# Neural-network predictions

[ML-HSE06] PtCu3SbS3 in R3m: predicted band gap = 0.07 eV
[ML-r2SCAN+rVV10 with HSE06 band edges] hexagonal Mg (10-10) deposited on cubic Lu2Ti2O7 (100) (remark: this method failed a lab check): n-type barrier height = 0.38 eV
[ML-r2SCAN+rVV10 with HSE06 band edges] orthorhombic BaI2 (100) deposited on cubic Co3O4 (100): VBM of BaI2 relative to Co3O4 = 0.52 eV
[ML-HSE06 with spin–orbit coupling] GaAs0.1875Sb0.8125/AlAs0.5Sb0.5 on GaSb(110) (remark: this method failed a lab check): CBM of AlAs0.5Sb0.5 relative to GaAs0.1875Sb0.8125 = 0.50 eV
[ML-r2SCAN] CuGdAs2 in P4/nmm: free-carrier plasma frequency = 5.11 eV
[ML-r2SCAN+rVV10] GeRuS4 bilayer (remark: this method failed a lab check): work of separation = 0.327 J/m²
[ML-r2SCAN+rVV10 with HSE06 band edges] cubic TiIr3 (100) deposited on HfO2 (100) [Pca21] (remark: this method failed a lab check): n-type barrier height = 2.01 eV
[ML-r2SCAN+rVV10] cubic CdS (110)/tetragonal Ga2Te5 (121) (remark: this method failed a lab check): work of separation = 0.47 J/m²
[ML-HSE06] MgFrH3 in I4/mmm: predicted band gap = 3.67 eV
[ML-r2SCAN] V4HoNa13GeO21(112) slab in Pnma: surface formation energy = 0.66 J/m²
[ML-r2SCAN+rVV10 with HSE06 band edges] Pm-3m ScF3(100) on P21/c TaON(100): VBM of ScF3 relative to TaON = -3.58 eV
[ML-r2SCAN+rVV10] SnCa3As8O16 in P-3m1: electron effective mass m* = 1.26 mₑ